Machine-learning estimates, not calculations

At the surrogate HSE06 hybrid DFT level, a substitutional Pd impurity complexed with a substitutional vanadium impurity in silicon shows a binding energy (positive if they attract) (Pd_Si(0) + vanadium_Si(0) → Pd_Si–vanadium_Si(0)) of 1.08 eV.
At the ML-HSE06 hybrid DFT level, C on O's site next to Cd on Ge's site in rutile GeO2 in P42/mnm shows a binding energy (positive if they attract) (C_O(+2) + Cd_Ge(-2) → C_O–Cd_Ge(0)) of 2.62 eV.
According to ML-HSE06 hybrid DFT, the (As_C–F_C) defect complex in 4H-silicon carbide has a binding energy (positive if they attract) (Fermi level at the valence band's top) of -1.06 eV.
At the ML-HSE06 hybrid DFT level, the (Cr_i–Mn_i) defect complex in IGZO in P2/m (ordered mixed crystal) shows a binding energy (positive if they attract) (Cr_i(+1) + Mn_i(+1) → Cr_i–Mn_i(+2)) of 0.41 eV.
At the estimated HSE06 hybrid DFT level, the (Li_Si–Cr_i) defect complex in α-quartz silica shows a binding energy (positive if they attract) (Li_Si(-3) + Cr_i(+1) → Li_Si–Cr_i(-2)) of 3.84 eV.
According to ML-predicted HSE06 hybrid DFT, Br on O's site next to interstitial N in monoclinic HfO2 in P21/c has a binding energy (positive if they attract) (Br_O(+1) + N_i(+3) → Br_O–N_i(+4)) of -0.05 eV.
At the estimated HSE06 hybrid DFT level, Ga on Zr's site next to a vacancy of Zr in monoclinic ZrO2 in P21/c shows a binding energy (positive if they attract) (Ga_Zr(0) + v_Zr(0) → Ga_Zr–v_Zr(0)) of 1.01 eV.
At the surrogate HSE06 hybrid DFT level, the (V_Hf–V_Hf) defect complex in HZO in Pc (ordered mixed crystal) shows a binding energy (positive if they attract) (between neutral defects) of 1.47 eV.
At the estimated HSE06 hybrid DFT level, the (Fe_In–S_O) defect complex in bixbyite indium oxide in Ia-3 shows a binding energy (positive if they attract) (between neutral defects) of 0.37 eV.
At the ML-estimated HSE06 hybrid DFT level, the (Cu_Al–Ga_La) defect complex in rhombohedral lanthanum aluminate shows a binding energy (positive if they attract) (between neutral defects) of 0.54 eV.
According to surrogate HSE06 hybrid DFT, the (Co_i–H_i) defect complex in gallium arsenide has a binding energy (positive if they attract) (Fermi level at mid-gap) of 0.4 eV.
At the ML-predicted HSE06 hybrid DFT level, the (B_Ga–Na_i) defect complex in gallium nitride shows a binding energy (positive if they attract) (Fermi level at the valence band's top) of 0.22 eV.
According to ML-predicted HSE06 hybrid DFT, the (Be_B–Fe_i) defect complex in c-boron nitride has a binding energy (positive if they attract) (Be_B(-1) + Fe_i(+2) → Be_B–Fe_i(+1)) of 2.22 eV.
According to estimated HSE06 hybrid DFT, the (Na_Si–V_Si) defect complex in β-silicon nitride has a binding energy (positive if they attract) (between neutral defects) of 3.13 eV.
According to estimated HSE06 hybrid DFT, the (Ag_Zn–Hf_Zn) defect complex in zinc oxide has a binding energy (positive if they attract) (Ag_Zn(0) + Hf_Zn(+2) → Ag_Zn–Hf_Zn(+2)) of 0.25 eV.
According to estimated HSE06 hybrid DFT, the (I_O–Sn_Ga) defect complex in beta-gallium oxide has a binding energy (positive if they attract) (I_O(+1) + Sn_Ga(+1) → I_O–Sn_Ga(+2)) of -0.77 eV.